formula & space group & system & theory & result \\
\hline
tetragonal Ca$_2$Ru$_2$MgSi & P4mm, #99 & - & ML-r2SCAN & unscreened plasma energy of free electrons 2.40 eV \\
RbCa2Cl5 & Cmcm & - & ML-r2SCAN + spin-orbit coupling & valence spin splitting 0.00 meV \\
orthorhombic Al$_2$SeS$_4$ & Pmma, #51 & evaluated at temperature T = 300 K & ML-r2SCAN & isochoric heat capacity 1.64 MJ/(m³ K) \\
Mg6Mn2Ga & C2/m & - & ML-r2SCAN & cohesive energy 2.18 eV/atom \\
tetragonal BaAg$_2$Hg$_2$O$_4$ & P4/nbm, #125 & - & ML-r2SCAN + spin-orbit coupling & conduction spin splitting coefficient α 0.0000 eV Å \\
SrMn2SnO6 & R-3m & - & ML-r2SCAN+U and HSE06 & highest polar longitudinal frequency 693 cm-1 \\
orthorhombic ScCuSi$_2$ & Cmcm, #63 & - & ML-r2SCAN & bulk over shear modulus 2.02 \\
hexagonal HfPtSn & P$\bar{6}$2m, #189 & - & ML-r2SCAN & width of hyperbolic range 0.000 eV \\
tetragonal VPt$_6$Ag & P4/mmm, #123 & - & ML-r2SCAN & elastic constant (C44) 97.4 GPa \\
tetragonal La$_{10}$Ga$_7$SnAu$_2$ & P4/mmm, #123 & - & ML-r2SCAN & reflectance (450 nm) 59.2 % \\
tetragonal Pd$_5$Ga$_2$Sb & I4/mmm, #139 & - & ML-r2SCAN & permittivity at 633 nm (ε1) -4.9 \\
delta-aluminium oxide hydroxide & Pmn2$_1$, #31 & - & ML-r2SCAN & largest shear thickness coupling k2 7.1 % \\
Y2Zn2O5 & C2/m & - & ML-r2SCAN & mean phonon frequency 303 cm-1 \\
tetragonal VW$_2$Ir$_3$ & P4/mmm, #123 & - & ML-r2SCAN & density 19.1 g/cm³ \\
ScNiRu2Sn & P4/mmm & - & ML-r2SCAN & states at Fermi level 0.380 per eV per atom \\
triclinic barium aluminum tantalate & P$\bar{1}$, #2 & - & ML-r2SCAN & total infrared intensity 11313 km/mol \\
rhombohedral RbGdSeTe & R3m, #160 & - & ML-r2SCAN+rVV10 & distance to the next valence band of its spin 0.002 eV \\
tetragonal Sr$_3$YGe$_{12}$ & P4/mmm, #123 & - & ML-r2SCAN & least unscreened plasma energy over polarisations 4.30 eV \\
hexagonal Zr$_2$Nb$_3$Sr & P6$_3$/mmc, #194 & - & ML-r2SCAN & bulk over shear modulus 3.31 \\
Np2H12F6N2O6As2U2 & P-1 & - & ML-HSE06 & refractive index 1.78 \\
cubic PbSi$_{15}$F$_{64}$ & P$\bar{4}$3m, #215 & - & ML-r2SCAN+rVV10 & zero point energy 76 meV/atom \\
orthorhombic Y$_2$TiO$_5$ & Pbam, #55 & - & ML-r2SCAN & elastic constant (C11) 240 GPa \\
orthorhombic Eu$_3$LaSe$_4$ & Cmmm, #65 & - & ML-r2SCAN+rVV10 & elastic constant (C66) 20.4 GPa \\
hexagonal In$_4$Bi$_8$Sb$_3$TePt$_{16}$ & P$\bar{6}$m2, #187 & - & ML-r2SCAN & plasmonic quality −ε1/ε2 at 633 nm 0.44 \\
orthorhombic BaCu$_3$Zn$_2$ & Cmcm, #63 & - & ML-r2SCAN & mean interband ε2 from 800 to 2500 nm 48.9 \\
Na3Ga2Ag3Ir4O12 & P3m1 & at 300 K & ML-r2SCAN & frequency below which heat is carried (50%) 84.8 cm-1 \\
tetragonal Y$_2$MnPt$_4$Ga$_3$ & P$\bar{4}$m2, #115 & - & ML-r2SCAN & universal anisotropy index 0.79 \\
trigonal AlSrZn$_2$In$_2$ & P$\bar{3}$m1, #164 & - & ML-r2SCAN & absorption of a small sphere in water (700 to 1350 nm) 3.33 μm²/μm³ \\
orthorhombic BaSnBiSbTe$_5$ & Pmmm, #47 & - & ML-r2SCAN+rVV10 & net magnetic moment 0.000 μB per atom \\
tetragonal Sr$_2$Pd$_4$Sn$_3$As & P$\bar{4}$m2, #115 & - & ML-r2SCAN & daylight through a 10 nm film 47.5 % \\
trigonal NaAsSeO$_6$ & P312, #149 & evaluated at temperature T = 300 K & ML-r2SCAN & lattice thermal conductivity (c) 2.45 W/(m K) \\
tetragonal Ca$_2$RhHf$_4$Y$_2$ & I4$_1$/amd, #141 & - & ML-r2SCAN & reflectance (650 nm) 55.4 % \\